Machine-learning estimates for real and hypothetical materials:

Formula & Space group & System & Functional & Remark & Result \\
\hline
C$_{16}$H$_{15}$AgClN$_3$ & P-1 & - & ML-r²SCAN+rVV10 shifted to the HSE06 gap & - & static refractive index n(0) 1.85 \\
AgInSiTe$_4$ & I-4 & In-on-Ag antisite, in the growth that favours it most & ML-r²SCAN+rVV10 with HSE06 band edges & further charges may be stable & formation energy at the VBM for charge state +2 -0.59 eV \\